Machine-learning estimates for materials that may not exist

Crystal	Symmetry	System	Method	Ionization potential [eV]
BaSr2GaS4F	I4/mcm	(100) surface, from the bulk band edges	ML-DFT-HSE06	5.91